ML estimates.

compound; symmetry; method; bulk modulus B [GPa]
Li5Ir4F; #10; ML-r2SCAN+rVV10; 127
BaWF6; #43; ML-r2SCAN; 39.8
CaIr3P2; #47; ML-r2SCAN; 202
Ca4MgS5; I4/m; ML-r2SCAN; 64
YTiSbO6; #119; ML-r2SCAN+U; 169
HfRhSn; #129; ML-r2SCAN; 140
Ag2CuGeSe4; #121; ML-r2SCAN+rVV10; 63
MgRh5Te; P4/mmm; ML-r2SCAN; 174